Estimated by a model fitted to DFT

At the ML-HSE06 level, Be on Hf's site next to Nb on Hf's site in monoclinic HfO2 shows an energy released by the reaction Be_Hf(-2) + Nb_Hf(0) → Be_Hf–Nb_Hf(-2) of 0.22 eV.

At the ML-predicted HSE06 level, the S_C-Fe_i complex in 4H-SiC shows a binding energy (positive if they attract) (S_C(+1) + Fe_i(0) → S_C–Fe_i(+1)) of 0.36 eV.

According to ML-predicted HSE06, the nearest-neighbour pair of Te substituting for O and Te occupying one O site in monoclinic Ga2O3 has a binding energy (positive if they attract) (Fermi level at mid-gap) of 0.26 eV.

At the surrogate HSE06 level, an iron interstitial beside fluorine substituting for oxygen in α-Al2O3 shows a pair binding energy at total charge +4 of -1.16 eV.

At the surrogate HSE06 level, P on N's site next to Te on N's site in wurtzite GaN shows a pair binding energy for a Fermi level at the valence band's top of 0.67 eV.

According to ML-HSE06, the 1NN complex of a single Cu interstitial with one Sc atom in place of a host Si atom in low quartz (SiO2) has an energy gain upon Sc_Si(-1) + Cu_i(+1) → Sc_Si–Cu_i(0) of 1.56 eV.

According to ML-estimated HSE06, B at a site normally held by Zr directly beside the La_Zr substitutional defect in Hf0.5Zr0.5O2 in hafnia's polar orthorhombic form, with Hf and Zr in alternate (001) planes has a stabilization energy of the pair in B_Zr(-3) + La_Zr(-1) → B_Zr–La_Zr(-4) of 0.07 eV.

According to ML-predicted HSE06, an As_O substitution next to substitutional indium on the zirconium sublattice in monoclinic ZrO2 has a neutral binding energy of 2.6 eV.